formula	functional	remark	result
bilayer NbCoS4	ML-r2SCAN+rVV10	this method failed a lab check	W_sep 0.347 J/m2
bcc Nb(110)/tetragonal InGaP2(100) [zincblende (110)] interface	ML-r2SCAN+rVV10	this method failed a lab check	ideal work of separation 2.93 J/m2